Output of a DFT surrogate for materials that may not exist (not simulated directly)

| compound | symmetry | functional | electron work function [eV] |
|---|---|---|---|
| (0001)-oriented Sn6Zn8Nb2Sc surface | P63/mmc | ML-RPBE | 4.30 |
| (111)-oriented W2Nb3Si3C surface | C2/m | ML-DFT-r2SCAN | 4.24 |
| (001)-oriented BiCo13La6 surface | I4/mcm | ML-r2SCAN+rVV10 | 3.74 |
| (101)-oriented ZnY3 surface | P4/mmm | ML-DFT-r2SCAN | 3.19 |
| (310)-oriented Ni3Na2B surface | P4332 | ML-DFT-r2SCAN | 3.05 |
| (010)-oriented Y4GeSe3 surface | Cmmm | ML-DFT-r2SCAN | 2.74 |
| (100)-oriented BiSnPd2Ba surface | P21/m | ML-r2SCAN+rVV10 | 3.79 |
| (010)-oriented Sn2Cu5Ga4Mn5 surface | Cm | ML-DFT-r2SCAN | 4.48 |